RaSrP2O7 (Pnma, #62); ML-r²SCAN shifted to the HSE06 gap; estimated absorption onset energy minus bandgap: 1.024 eV
TlSeO4 (R-3, #148); ML-r²SCAN shifted to the HSE06 gap; estimated absorption onset energy minus bandgap: 0.370 eV
AgInVCl6 (P312); ML-r²SCAN+U+rVV10 shifted to the HSE06 gap; estimated absorption onset energy minus bandgap: 0.260 eV
LiCu2NbS4 (I-4, #82); ML-r²SCAN shifted to the HSE06 gap; estimated absorption onset energy minus bandgap: 0.329 eV
Cs2UNp2Se6 (C2/m); ML-r²SCAN+rVV10 shifted to the HSE06 gap; estimated absorption onset energy minus bandgap: 0.142 eV
Ca2CS4 (P-1, #2); ML-r²SCAN+rVV10 shifted to the HSE06 gap; estimated absorption onset energy minus bandgap: 0.384 eV
BaCrCl4 (C2/m, #12); ML-r²SCAN+U+rVV10 shifted to the HSE06 gap; estimated absorption onset energy minus bandgap: 0.151 eV
K2Ca2SrTe4 (Fmm2, #42); ML-r²SCAN+rVV10 shifted to the HSE06 gap; estimated absorption onset energy minus bandgap: 0.469 eV
Ti3SnS8 (Pnnm, #58); ML-r²SCAN shifted to the HSE06 gap; estimated absorption onset energy minus bandgap: 0.249 eV
Ac3LaPrSb5 (I4, #79); ML-r²SCAN shifted to the HSE06 gap (remark: 4f levels left out); estimated absorption onset energy minus bandgap: 0.302 eV
CuFeSc4Se8 (F-43m, #216); ML-r²SCAN shifted to the HSE06 gap; estimated absorption onset energy minus bandgap: 0.162 eV
MgBeSe2 (P1, #1); ML-r²SCAN shifted to the HSE06 gap; estimated absorption onset energy minus bandgap: 0.428 eV
Ga4Te5Se5 (C2/m, #12); ML-r²SCAN+rVV10 shifted to the HSE06 gap; estimated absorption onset energy minus bandgap: 0.291 eV
Na2Ho2B2SeO10 (P2_1/c, #14); ML-r²SCAN shifted to the HSE06 gap (remark: 4f levels left out); estimated absorption onset energy minus bandgap: 0.403 eV
Rb2InBr3 (C2/c, #15); ML-r²SCAN+rVV10 shifted to the HSE06 gap; estimated absorption onset energy minus bandgap: 0.050 eV
C4H13NO6P2Zn (P-1, #2); ML-r²SCAN+rVV10 shifted to the HSE06 gap; estimated absorption onset energy minus bandgap: 0.288 eV
K2OsCl4F2 (C2/m); ML-r²SCAN+rVV10 shifted to the HSE06 gap; estimated absorption onset energy minus bandgap: 0.677 eV
CoGaBrI4 (P-1); ML-r²SCAN+U+rVV10 shifted to the HSE06 gap; estimated absorption onset energy minus bandgap: 0.135 eV
Pb2CdO5 (Cmcm, #63); ML-r²SCAN shifted to the HSE06 gap; estimated absorption onset energy minus bandgap: 0.761 eV
CdInPSe (R3m, #160); ML-r²SCAN+rVV10 shifted to the HSE06 gap; estimated absorption onset energy minus bandgap: 0.047 eV
BaBCrO4 (I4mm, #107); ML-r²SCAN+U shifted to the HSE06 gap; estimated absorption onset energy minus bandgap: 0.479 eV
CsYCoBr6 (C2); ML-r²SCAN+U+rVV10 shifted to the HSE06 gap; estimated absorption onset energy minus bandgap: 0.125 eV
RbSrRhBr6 (P312, #149); ML-r²SCAN+rVV10 shifted to the HSE06 gap; estimated absorption onset energy minus bandgap: 0.073 eV
Na2Hf2H10NO (P-1, #2); ML-r²SCAN shifted to the HSE06 gap; estimated absorption onset energy minus bandgap: 0.183 eV
Fr2NaAmBr6 (Fm-3m); ML-r²SCAN+rVV10 shifted to the HSE06 gap; estimated absorption onset energy minus bandgap: 0.095 eV
Ge2TiO4 (I2_12_12_1, #24); ML-r²SCAN+U shifted to the HSE06 gap; estimated absorption onset energy minus bandgap: 0.237 eV
Rb3LaP2S8 (P21); ML-r²SCAN+rVV10 shifted to the HSE06 gap; estimated absorption onset energy minus bandgap: 0.329 eV
K2Ag2ZrTe4 (Fmm2); ML-r²SCAN+rVV10 shifted to the HSE06 gap; estimated absorption onset energy minus bandgap: 0.413 eV
C5H3ClCuPHg (P21/c); ML-r²SCAN+rVV10 shifted to the HSE06 gap; estimated absorption onset energy minus bandgap: 0.126 eV
C15H22O2 (P2_1, #4); ML-r²SCAN+rVV10 shifted to the HSE06 gap; estimated absorption onset energy minus bandgap: 0.056 eV
Si15H12F3N3 (P-1); ML-r²SCAN+rVV10 shifted to the HSE06 gap; estimated absorption onset energy minus bandgap: 0.220 eV
LiZnSb (F-43m, #216); ML-r²SCAN shifted to the HSE06 gap; estimated absorption onset energy minus bandgap: 0.306 eV